Surrogate-model predictions

Task: estimate the estimated HSE06 result for Hf on In's site next to interstitial Cr in bixbyite In2O3 (Ia-3) (remark: shallow levels aren't counted).
Answer: +2/+1 transition level relative to the CBM (downward) 0.52 eV

Task: estimate the ML-predicted HSE06 result for Be in place of one Hf atom paired with Nb at a Hf site in monoclinic HfO2 (remark: shallow levels aren't counted).
Answer: ε(-2/-3) measured down from the conduction band edge 0.73 eV

Q: What does ML-predicted HSE06 give for Na on the Hf sublattice as a nearest neighbour of the Mg_Si substitutional defect in HfSiO4 (I41/amd) (remark: shallow levels aren't counted)?
A: The -1/-2 thermodynamic level below the CBM is 5.32 eV.